Estimated by a model fitted to DFT

Within ML-r²SCAN+rVV10, P42/mnm ZnF2(101) on P-421m AgYTe2(100) is found to have a work of separation of 0.9 J/m².
Within ML-r²SCAN+rVV10, Pnma NiGe(011) on Pm-3m YZn(110) is found to have a work of separation of 2.8 J/m².
cubic ThRh3(100) deposited on tetragonal MnPd(101) was studied in ML-r²SCAN+rVV10, where its work of separation equals 4.1 J/m².
trigonal CaCd2Sb2(01-11) deposited on hexagonal BaNiO3(10-10) was studied in ML-r²SCAN+rVV10, where its work of separation equals 0.3 J/m².
cubic NiSi2(110) deposited on cubic Na2S(110) was studied in ML-r²SCAN+rVV10 (remark: this method failed a lab check: work of separation), where its work of separation equals 0.6 J/m².
Within ML-r²SCAN+rVV10, hexagonal Re(0001) deposited on rhombohedral NaN3(11-20) (remark: this method failed a lab check: work of separation) is found to have a work of separation of 0.7 J/m².
Pm-3m FeRh(100) on F-43m NbRuSb(110) was studied in ML-r²SCAN+rVV10 (remark: this method failed a lab check: work of separation), where its work of separation equals 3.2 J/m².
orthorhombic TaB(010) deposited on orthorhombic CsS(101) was studied in ML-r²SCAN+rVV10 (remark: this method failed a lab check: work of separation), where its work of separation equals 0.8 J/m².
cubic Co(100) deposited on orthorhombic CrB(010) was studied in ML-r²SCAN+rVV10, where its work of separation equals 5.1 J/m².
I-43d Y2C3(100) on P42/nmc ZrO2(001) was studied in ML-r²SCAN+rVV10 (remark: this method failed a lab check: work of separation), where its work of separation equals 1.8 J/m².
hexagonal Os(10-11) deposited on hexagonal TiSe(10-10) was studied in ML-r²SCAN+rVV10, where its work of separation equals 3.5 J/m².
hexagonal LaCu2(10-11) deposited on hexagonal Mg(0001) was studied in ML-r²SCAN+rVV10, where its work of separation equals 1.7 J/m².
cubic Ir(111) deposited on orthorhombic LaInO3(110) was studied in ML-r²SCAN+rVV10 (remark: this method failed a lab check: work of separation), where its work of separation equals 1.6 J/m².
orthorhombic Ni2Si(001) deposited on monoclinic MgWO4(110) was studied in ML-r²SCAN+rVV10 (remark: this method failed a lab check: work of separation), where its work of separation equals 1.2 J/m².
hexagonal Cd(10-10) deposited on hexagonal WN(0001) was studied in ML-r²SCAN+rVV10, where its work of separation equals 3.1 J/m².
hexagonal Pd2Ge(10-10) deposited on cubic Ca3BiN(110) was studied in ML-r²SCAN+rVV10 (remark: this method failed a lab check: work of separation), where its work of separation equals 1.6 J/m².